ML estimates for materials that may not exist (not simulated directly).

TiN(001)/fluorite-structured BaF2(111) | ML-r²SCAN+rVV10 with HSE06 band edges | electron barrier: 1.7 eV
Pd(001)/ZrO2-terminated cubic perovskite-structured BaZrO3(001) | ML-r²SCAN+rVV10 with HSE06 band edges | electron barrier: 2.3 eV
CoAl(110)/rock salt-structured CaO(110) | ML-r²SCAN+rVV10 with HSE06 band edges | electron barrier: 2.0 eV
Au(111)/orthorhombic perovskite-structured LaInO3(010) | ML-r²SCAN+rVV10 with HSE06 band edges | electron barrier: 2.6 eV
Pt(001)/orthorhombic perovskite-structured YAlO3(100) | ML-r²SCAN+rVV10 with HSE06 band edges | electron barrier: 4.0 eV
Ti(0001)/Li-terminated γ-LiAlO2-structured LiAlO2(101) | ML-r²SCAN+rVV10 with HSE06 band edges | electron barrier: 1.4 eV
Os(0001)/B-type pentoxide-structured Nb2O5(100) | ML-r²SCAN+rVV10 with HSE06 band edges | electron barrier: 0.9 eV
Li(110)/wurtzite-structured GaN(10−10) | ML-r²SCAN+rVV10 with HSE06 band edges | electron barrier: 1.1 eV